Compound; Space group; Theory; Result
Zn3Be3Sb4P8; I41/amd; ML-r²SCAN+rVV10; estimated band gap 0.22 eV
CoLaAs2; Cmmm; ML-r²SCAN; B0 94 GPa